ML-r2SCAN+rVV10 with HSE06 band edges gives orthorhombic antiperovskite Ba3GeO (010) on top of cubic magnesium aluminate (100) a valence offset (film less substrate) of 5.14 eV.

ML-r2SCAN+rVV10 with HSE06 band edges gives NaCl-type lithium iodide (110) on top of bixbyite lutetium oxide (110) a valence offset (film less substrate) of 1.30 eV.

ML-r2SCAN+rVV10 with HSE06 band edges predicts that tetragonal KAgO (110) on top of trigonal calcium metaantimonate (10-11) has a valence offset (film less substrate) of 2.18 eV.

ML-r2SCAN+rVV10 with HSE06 band edges predicts that monoclinic arsenic telluride (201) on top of tetragonal CZTSe (100) has a valence offset (film less substrate) of 0.30 eV.

ML-r2SCAN+rVV10 with HSE06 band edges predicts that Pm-3m CsPbCl3(110) on Cmcm InVO4(001) has a valence offset (film less substrate) of 2.73 eV.

ML-r2SCAN+rVV10 with HSE06 band edges gives zircon gadolinium vanadate (110) on top of B1 lithium hydride (100), fit 2 (remark: 4f levels left out) a valence offset (film less substrate) of -3.11 eV.

ML-r2SCAN+rVV10 with HSE06 band edges predicts that orthorhombic K2PtS2 (001) on top of orthorhombic disilicon dinitride oxide (100) has a valence offset (film less substrate) of 3.67 eV.

ML-r2SCAN+rVV10 with HSE06 band edges predicts that hexagonal cadmium sulfide (10-10) on top of silicon carbide (110) (F-43m) has a valence offset (film less substrate) of -0.12 eV.

ML-r2SCAN+rVV10 with HSE06 band edges gives tetragonal lithium hydroxide (001) on top of cubic gallium arsenide (100) a valence offset (film less substrate) of -3.99 eV.

ML-r2SCAN+rVV10 with HSE06 band edges predicts that Fm-3m KCl(100) on I41/amd CaCrO4(110) has a valence offset (film less substrate) of 0.79 eV.

ML-r2SCAN+rVV10 with HSE06 band edges predicts that trigonal Ge2As2Te5 (0001) on top of tetragonal scandium phosphate (100) has a valence offset (film less substrate) of 4.17 eV.

ML-r2SCAN+rVV10 with HSE06 band edges gives cubic aluminum phosphide (110) on top of cubic germanium (100), fit 2 a valence offset (film less substrate) of -1.65 eV.

ML-r2SCAN+rVV10 with HSE06 band edges gives rhombohedral indium fluoride (10-11) on top of orthorhombic lanthanum gallate (110) a valence offset (film less substrate) of -3.17 eV.

ML-r2SCAN+rVV10 with HSE06 band edges gives Pn-3m SiC2N4(110) on P42/m PdS(001) a valence offset (film less substrate) of -1.30 eV.

ML-r2SCAN+rVV10 with HSE06 band edges predicts that orthorhombic barium zinc fluoride (010) on top of rhombohedral RbErS2 (10-14), fit 2 (remark: 4f levels left out) has a valence offset (film less substrate) of -4.41 eV.

ML-r2SCAN+rVV10 with HSE06 band edges gives Pm-3m TlBr(100) on Pnma SrCaSi(001) a valence offset (film less substrate) of -2.03 eV.

ML-r2SCAN+rVV10 with HSE06 band edges gives orthorhombic lithium triborate (100) on top of cubic strontium titanate (100) a valence offset (film less substrate) of -1.27 eV.

ML-r2SCAN+rVV10 with HSE06 band edges gives monoclinic LSO (11-1) on top of monoclinic niobium pentoxide (111) a valence offset (film less substrate) of 0.26 eV.

ML-r2SCAN+rVV10 with HSE06 band edges gives polar orthorhombic zirconia (100) on top of anosovite-type tantalum(V) nitride (110) a valence offset (film less substrate) of -2.20 eV.

ML-r2SCAN+rVV10 with HSE06 band edges gives trigonal tellurium (10-10) on top of PbFCl-type lanthanum fluorosulfide (001) a valence offset (film less substrate) of 2.10 eV.

ML-r2SCAN+rVV10 with HSE06 band edges gives B1 lithium fluoride (100) on top of cubic indium phosphide (110), fit 2 a valence offset (film less substrate) of -4.71 eV.

ML-r2SCAN+rVV10 with HSE06 band edges predicts that hexagonal SrAs (10-10) on top of tetragonal copper gallium sulfide (110) has a valence offset (film less substrate) of 0.67 eV.

ML-r2SCAN+rVV10 with HSE06 band edges gives 4H-CdBr2 (0001) [4H polytype] on top of tetragonal thulium oxyiodide (001) (remark: 4f levels left out) a valence offset (film less substrate) of -1.32 eV.

ML-r2SCAN+rVV10 with HSE06 band edges gives Fddd BaAu2P4(001) on P2/c ZnWO4(110) a valence offset (film less substrate) of 3.69 eV.

ML-r2SCAN+rVV10 with HSE06 band edges gives R-3m SrCN2(01-12) on P-3m1 CaZn2P2(0001) a valence offset (film less substrate) of -2.24 eV.

ML-r2SCAN+rVV10 with HSE06 band edges predicts that orthorhombic silver thiophosphate (010) on top of tetragonal silver gallium selenide (101) has a valence offset (film less substrate) of -0.28 eV.

ML-r2SCAN+rVV10 with HSE06 band edges gives orthorhombic Ba2ZnBi2 (110) on top of rhombohedral TlErS2 (0001) (remark: 4f levels left out) a valence offset (film less substrate) of 1.40 eV.

ML-r2SCAN+rVV10 with HSE06 band edges gives tetragonal tin dioxide (110) on top of tetragonal Rb2HgO2 (101) a valence offset (film less substrate) of -2.69 eV.

ML-r2SCAN+rVV10 with HSE06 band edges predicts that pyrite-type platinum diarsenide (100) on top of monoclinic zirconium trisulfide (001) has a valence offset (film less substrate) of 1.14 eV.

ML-r2SCAN+rVV10 with HSE06 band edges predicts that P21/m Zn3Mo2O9(10-2) on Fm-3m Rb2O(100) has a valence offset (film less substrate) of -3.11 eV.

ML-r2SCAN+rVV10 with HSE06 band edges gives tetragonal Ba4Sb2O (001) on top of cubic indium antimonide (110) a valence offset (film less substrate) of -0.14 eV.

ML-r2SCAN+rVV10 with HSE06 band edges gives orthorhombic Li2PdO2 (001) on top of cubic perovskite rubidium calcium fluoride (100) a valence offset (film less substrate) of 4.32 eV.